{"formula": "CaHf5TiTaCo7Sb7As", "sg": "No. 160", "xc": "ML-r2SCAN+rVV10", "vibrational Helmholtz energy A_vib at 50 K [meV/atom]": 31}
{"formula": "MnCo6Bi", "sg": "No. 123", "xc": "ML-DFT-r2SCAN", "spin polarization at the Fermi level [%]": -54}
{"formula": "MgGa2Cu4Ag", "sg": "Pmm2", "xc": "ML-DFT-r2SCAN", "mean interband ε″ (800–2500 nm)": 25}
{"formula": "hexagonal TaB2 (10-12)/cubic AlAs (110) interface", "xc": "ML-r2SCAN+rVV10 with HSE06 band edges", "remark": "this method failed a lab check", "φ_Bp [eV]": 1.2}
{"formula": "Cs4KI5", "sg": "Immm", "xc": "ML-r2SCAN+SOC", "linear spin-splitting coefficient for holes [eV Å]": 0.000}
{"formula": "Dy2ScZnBi4", "sg": "No. 44", "xc": "ML-r2SCAN+rVV10", "R at λ = 633 nm [%]": 50}
{"formula": "EuBeSbAs", "sg": "No. 139", "xc": "ML-r2SCAN+rVV10", "net magnetization [μB/atom]": 1.17}
{"formula": "Mg2GaSbO6", "sg": "No. 146", "xc": "ML-r2SCAN+U shifted to the HSE06 gap", "predicted onset–gap separation (E_onset − E_gap) [eV]": 0.18}
{"formula": "Ni2IrSi4", "sg": "No. 12", "xc": "ML-DFT-r2SCAN", "dip position in the reflection spectrum [nm]": 519}
{"formula": "Nb2AlSiAs2", "sg": "No. 115", "xc": "ML-DFT-r2SCAN", "atomisation energy per atom [eV per atom]": 5.1}
{"formula": "HfTmGe", "sg": "No. 129", "xc": "ML-DFT-r2SCAN", "absorption cross section per unit volume of a small sphere in water from 700 to 1350 nm [μm²/μm³]": 6.1}
{"formula": "ZrNb7", "sg": "No. 139", "xc": "ML-DFT-r2SCAN", "single-crystal elastic constant C13 [GPa]": 131}